Machine-learning estimates, not calculations

| Formula | Space group | Case | Method | Result |
|---|---|---|---|---|
| zinc-blende GaAs | - | Sr_Ga + V_Ga complex [-4] | ML-estimated HSE06 | migration enthalpy 2.41 eV |
| Y3Al5O12 | - | interstitially diffusing S, q = +2, garnet | ML-estimated r2SCAN | migration enthalpy 1.23 eV |
| SiC | F-43m | Ru on the Si site paired with a Si vacancy [-1], 3C | estimated HSE06 | kinetic barrier to long-range diffusion 4.13 eV |
| tetragonal SnO2 | No. 136 | interstitial vanadium diffusion, rutile, +5 charge state | ML-DFT (r2SCAN) | migration barrier 0.67 eV |
| YF3 | Pnma | Ta migration by the interstitial mechanism, orthorhombic, charge +2 | ML-estimated r2SCAN | migration barrier 1.7 eV |
| ZnSe | - | mobile interstitial Mn in charge state +1, zinc-blende | surrogate r2SCAN | activation energy for migration 0.46 eV |
| SiO2 | P3221 | Pd in interstitial configuration in charge state +2, α-quartz | ML-estimated r2SCAN | activation energy for migration 0.51 eV |
| GaSb | F-43m | Cd in interstitial configuration [+2], zinc-blende | ML-estimated r2SCAN | migration barrier 0.48 eV |
| rutile TiO2 | - | interstitial Mo in the +4 charge state | ML-predicted r2SCAN | migration energy 1.61 eV |
| ZrO2 | - | +3 state of mobile interstitial Mo, monoclinic | ML-predicted r2SCAN | migration enthalpy 2.48 eV |
| GaN | P63mc | Bi migration by the interstitial mechanism, wurtzite, charge +5 | ML-predicted HSE06 | rate-limiting migration barrier 2.18 eV |
| Ge | Fd-3m | Cu migration by the interstitial mechanism, diamond-cubic, charge 0 | ML-r2SCAN | long-range migration barrier 0.11 eV |
| Al2O3 | C2/m | Bi interstitial with charge +1, θ-phase | surrogate r2SCAN | diffusion barrier 0.74 eV |
| Si | - | Na_Si-V_Si pair in charge state -2, diamond-cubic | estimated HSE06 | diffusion barrier 2.28 eV |
| In2O3 | - | diffusing B interstitials in the +1 charge state, bixbyite | ML-predicted r2SCAN | migration barrier 1.5 eV |
| GaP | F-43m | vacancy-mediated W diffusion, zinc-blende, on Ga's site, paired with a vacancy of Ga, charge -2 | ML-estimated r2SCAN | migration barrier 2.49 eV |
| HfO2 | P21/c | Sr_int in charge state +2, monoclinic | surrogate r2SCAN | migration barrier 2.41 eV |
| CdTe | F-43m | vacancy-mediated Mn diffusion, zinc-blende, on Cd's site, paired with a vacancy of Cd, charge -1 | ML-predicted HSE06 | hopping barrier for long-range diffusion 1.35 eV |
| WC-type TaN | - | Re_N + V_N complex | ML-r2SCAN | migration energy 4.89 eV |
| TiC | Fm-3m | Mg on the Ti site paired with a Ti vacancy, rock-salt | surrogate r2SCAN | activation energy for migration 5.06 eV |
| rutile GeO2 | - | Se_O–V_O complex, q = 0 | ML-predicted HSE06 | long-range migration barrier 3.91 eV |